## C16H15As3O2S [P-1]
ML-r²SCAN+rVV10 results
estimated VBM–CBM gap: 2.77 eV

## Na2Pd(SeO3)2 [C2/m]
ML-DFT (r2SCAN) results
estimated VBM–CBM gap: 1.88 eV

## CaTiSeO6 [P-31c, no. 163]
ML-DFT (r2SCAN) results
estimated VBM–CBM gap: 2.79 eV

## Na2Sc3As9O31 [P-1, no. 2]
ML-DFT (r2SCAN) results
estimated VBM–CBM gap: 2.18 eV

## RhF4 [R-3m, no. 166]
ML-r²SCAN+U results
estimated VBM–CBM gap: 0.44 eV

## PdW [Pm-3m, no. 221]
ML-DFT (r2SCAN) results
estimated VBM–CBM gap: 0.00 eV

## La2V5Cr3Si12Sn3 [Pmm2, no. 25]
ML-DFT (r2SCAN) results
estimated VBM–CBM gap: 0.00 eV

## V2CoAl [I4/mmm, no. 139]
ML-DFT (r2SCAN) results
estimated VBM–CBM gap: 0.00 eV